Estimates, from a fitted model

For each compound: ML-estimated Debye temperature [K]; ML-estimated heat of formation [eV/atom]; ML-estimated shear modulus [GPa]; ML-estimated bulk modulus [GPa]; ML-estimated H_V [GPa]
Ba2Se2O7 is 280 -2.06 23 47.5 2.00
Ru1.01La0.99 is 175 -0.23 24 84 2.26
chromium iron arsenide Cr0.9Fe1.1As is 360 -0.22 62 135 6.0
Sm-Os-W compound SmOs10W2 is 328 -0.02 140 321 10.0
lanthanum osmium silicide La2Os5Si4 is 321 -0.60 90 172 10.8
Ni-Bi compound Ni0.8Bi0.2 is 258 0.02 49 147 3.39
LaAs2Ir2 is 264 -0.86 61 151 5.9
AgBCo is 386 -0.03 68 162 6.8
Li0.98P5Sm0.02 is 364 -0.25 23 28.7 3.76
potassium strontium arsenide KSr2As2 is 219 -1.05 18 33.3 1.93
Mg4Pt7Ge6 is 256 -0.67 49 150 6.3
Al2Zn3Ge6O18 is 500 -2.20 52 134 8.7
TmCu3I3H6O6 is 221 -1.19 14 33.6 2.25
tantalum cobalt boride Ta7Co3B8 is 564 -0.73 200 298 29.0
zirconium nickel germanide ZrNi2Ge (Fm-3m, #225) is 326 -0.69 57 156 5.9
Li-Sm-Ga compound Li2SmGa is 271 -0.35 23 41.5 2.07
AuPd2Ge is 191 -0.35 30 156 2.76
Dy3Lu4Ag4 (Immm) is 173 -0.28 23 63 1.90
YbGeBi2 is 151 -0.50 22 56 1.52
lanthanum iridium boride LaIrB3 is 422 -0.66 110 180 15.5
TaTe1.75Se0.25 is 165 -0.49 24 45.5 2.13
GeZn3N is 285 0.04 35 87 3.73
iron bismuth arsenide FeBiAs (P2_1/c, #14) is 277 -0.07 57 83 3.69
chromium gallium arsenide Cr4Ga20As is 302 -0.13 46 78 3.88
Ge2CS is 288 0.01 28 39.4 5.2
YbCu2Bi2Se2O4 is 226 -1.42 33 70 2.72
Na6Tl2Sb3 is 173 -0.40 11 22.9 1.25
La10Zr2GaNi2Sb7 is 218 -1.06 32 65 4.04
aluminum iridium antimonide AlIrSb is 268 -0.57 47 152 5.2
V1.89Ni2Si1.11 is 477 -0.46 90 198 9.1
EuNiAsO (P4/nmm, #129) is 246 -1.69 37 70 4.28
niobium chromium silicide NbCrSi is 509 -0.52 120 196 12.5